Output of a DFT surrogate for possibly hypothetical materials (not calculations).

ML-r²SCAN shifted to the HSE06 gap run on triclinic Na4Nd3U2C3O17F3 (space group P-1, triclinic) finished: birefringence Δn at long wavelengths = 0.110
ML-r²SCAN shifted to the HSE06 gap run on monoclinic Rb5NbV2Se6S5 (space group P21/c, monoclinic) finished: birefringence Δn at long wavelengths = 0.215
ML-r²SCAN shifted to the HSE06 gap run on Na2BiPaO6 (space group R-3) finished: birefringence Δn at long wavelengths = 0.0110
ML-r²SCAN+rVV10 shifted to the HSE06 gap run on orthorhombic C3H9Cl3GaSb (space group Pnma, orthorhombic) finished: birefringence Δn at long wavelengths = 0.041
ML-r²SCAN+rVV10 shifted to the HSE06 gap run on C8H7NaO2S (space group Pc) finished: birefringence Δn at long wavelengths = 0.218
ML-r²SCAN+U shifted to the HSE06 gap run on Ni5Nb(TaO4)6 (space group R3) finished: birefringence Δn at long wavelengths = 0.206
ML-r²SCAN shifted to the HSE06 gap+SOC run on trigonal ordered K0.8Rb1.2Pb3 (space group P-31c, trigonal) finished: birefringence Δn at long wavelengths = 0.59
ML-r²SCAN+rVV10 shifted to the HSE06 gap run on monoclinic FeRhCl6 (space group C2, monoclinic) finished: birefringence Δn at long wavelengths = 0.132
ML-r²SCAN shifted to the HSE06 gap run on Sr2Bi2CuMgF14 (space group C2/c) finished: birefringence Δn at long wavelengths = 0.0205
ML-r²SCAN+rVV10 shifted to the HSE06 gap run on triclinic C13H17N3OSe (space group P-1, triclinic) finished: birefringence Δn at long wavelengths = 0.30
ML-r²SCAN+rVV10 shifted to the HSE06 gap run on triclinic LiBi2Cl7 (space group P-1, triclinic) finished: birefringence Δn at long wavelengths = 0.053
ML-r²SCAN shifted to the HSE06 gap+SOC run on Na3NbO4 (space group C2/m) finished: birefringence Δn at long wavelengths = 0.085